Compound  Space group  Theory  Pugh's ratio B/G
La5SnSe  P4/mmm  ML-r2SCAN  2.0
Hf4GaC2N  R-3m  ML-r2SCAN  1.4
Ni2PdSn4  C2/m  ML-r2SCAN  2.3
V3Pd2PtAl3  P4mm  ML-r2SCAN  2.6
Ba2LaYGa2  I4/mmm  ML-r2SCAN  1.8
Sc2TiAl9  P4/mmm  ML-r2SCAN  1.3
Ru2MnZn  Fm-3m  ML-r2SCAN  2.0
Mn2CTaO8  Cmmm  ML-r²SCAN+U  2.0
Y2RhIrAl  P-3  ML-r2SCAN  3.3
La2MgCo2  Immm  ML-r2SCAN  2.7
Sc5SnCu4  P4/mmm  ML-r2SCAN  2.1
Be3Ga2Si6O18  C2  ML-r²SCAN+U  1.5
Hf3ZrNbIn6Ru  P-6m2  ML-r2SCAN  2.0
RuNi5P  P4/mmm  ML-r2SCAN  2.6
Ru5GaAl6  C2/m  ML-r2SCAN  1.8
CaAgFe  C2/m  ML-r2SCAN  2.4
Ba2CaBi2  P-3m1  ML-r²SCAN+rVV10  2.2
CaPdAlAs2  I-4m2  ML-r2SCAN  4.6
As2InTe4  Cmcm  ML-r²SCAN+rVV10  2.5
Y2AuP2  P63/mmc  ML-r2SCAN  2.1
CoNiPd  I4mm  ML-r2SCAN  2.4
Hf2TiZn  Immm  ML-r2SCAN  2.0
Au10Ge3  P63/m  ML-r2SCAN  7.1
YErAgN2  C2/m  ML-r2SCAN  1.9